Y5ScS6 (C2/m) | ML-GGA-PBEsol | room-temperature resistivity 25.2 μΩ·cm
tetragonal NiCuH (nickel copper hydride) (P4/nmm, no. 129) | ML-r²SCAN | shear modulus 69 GPa
orthorhombic SrZr3CS5 (Cmc2_1, no. 36) | ML-HSE | predicted band gap Eg 0.75 eV
tetragonal Mg7CaO8 (magnesium calcium oxide) (P4/mmm, no. 123), migration of the O vacancy, ion charge: -2, path: the easiest | ML-r2SCAN+U on a learned potential's paths | migration energy ΔEm 1.87 eV
CsK2Ag3Sb2 (R-3m) | ML-r2SCAN+rVV10 | bulk modulus K 22.8 GPa
triclinic YFeWO5 (yttrium iron tungsten oxide) (P-1, no. 2) | ML-r2SCAN+U | hole effective mass 6.8 m0
monoclinic RbNaAgICl2 (P2_1, no. 4) | ML-r2SCAN+rVV10 | hole effective mass 2.13 m0
Pd (001) on a SiC (110) (zinc blende structure) substrate | ML-r2SCAN+rVV10 with HSE06 band edges | ΦBn 0.94 eV
Td-MoTe2/single-layer GaSe junction | ML-r2SCAN+rVV10 with HSE06 band edges (remark: this method failed a lab check) | ΦBn 1.35 eV
rhombohedral LaAlO3 (10-11) on top of cubic GaAs (110) | ML-r2SCAN+rVV10 (remark: this method failed a lab check) | W_sep 1.18 J/m2
La6Ge2N (P213) | ML-r²SCAN | predicted band gap Eg 0.00 eV
Ti2CCl2/single-layer PdSe2 junction | ML-r2SCAN+rVV10 with HSE06 band edges (remark: this method failed a lab check) | ΦBn 1.02 eV
monoclinic IrSb2 (iridium antimonide) (P2_1/c, no. 14), Ge at the Sb position (Ge_Sb) | ML-HSE (remark: further charges may be stable) | transition level ε(0/−) measured from the VBM 0.00 eV
Cr (Im-3m), dilute Al solute | ML-r²SCAN | heat of solution with respect to the pure elemental solute -0.40 eV
I41/amd ZrSiO4(110) on I4/m CsAgO(100) | ML-r2SCAN+rVV10 with HSE06 band edges | valence band step from CsAgO to ZrSiO4 -2.96 eV
cubic HfSc7P8 (hafnium scandium phosphide) (Fm-3m, no. 225), neutral Hf vacancy (V_Hf), Hf-rich conditions | ML-r²SCAN | E_form 4.99 eV
ScAs3Se6 (P21/m) | ML-r2SCAN+rVV10 | bulk modulus K 31.3 GPa
orthorhombic Mg2SiS4 (Pnma, no. 62), Si-on-S antisite (Si_S) | ML-r2SCAN with HSE06 band edges (remark: further charges may be stable) | transition level ε(0/−) measured from the VBM 2.61 eV
a-SiO2/(Gd,Rb)Ox/a-HfO2 (Gd:Rb = 50:50 in the interlayer) | ML-r²SCAN (remark: a learned potential made the glass; this method failed a lab check; the HfO2 is largely crystalline) | shift in threshold voltage -1.228 V
Na4CdO3 (P21/c), (21-1) surface | ML-r2SCAN+rVV10 | ionization potential (IP) 3.32 eV
monoclinic Ta-V-Zn-Au compound Ta2V4Zn7Au5 (C2/m, no. 12) | ML-r²SCAN | E_f -0.16 eV per atom
rhombohedral YFeO3 (yttrium orthoferrite) (R3c, no. 161) | ML-HSE06, on the structure from r2SCAN+U | high-frequency relative permittivity 4.76
glassy Si0.39Al0.37Hf0.24O1.435N0.253 | ML-r2SCAN with HSE06's shift (remark: a learned potential made the glass; this method failed a lab check) | predicted optical gap E_opt from Tauc extrapolation 4.99 eV
amorphous B0.7Sc0.3O0.91N0.39 on InP | ML-r2SCAN with hybrid band edges (remark: a learned potential made the glass; this method failed a lab check) | conduction band step from InP to B0.7Sc0.3O0.91N0.39 3.46 eV